Rough figures, taken from calculations and perturbed at random

approximate HSE run on A-lanthanum oxide, Hf-Y pair (HfLa–YLa) finished: charge-state transition level (+/0) under the CBM = 0.44 eV
approximate HSE run on monoclinic gallium oxide, Cl-N pair (ClO–NO) (remark: Cl_O–N_O(+4) may not be converged) finished: charge-state transition level (4+/2+) under the CBM = 4.17 eV